Estimates, from a fitted model

Columns: ML-estimated highest optical phonon frequency [cm⁻¹]; ML-estimated bulk modulus [GPa]; ML-estimated Young's modulus [GPa]; ML-estimated enthalpy of formation from the elements [eV/atom]
CaYBr, 190 31.7 43.4 -1.3
Se2AuCl7, 410 11.2 14.6 -0.39
PtC2Cl2, 1800 17.2 20.2 -0.13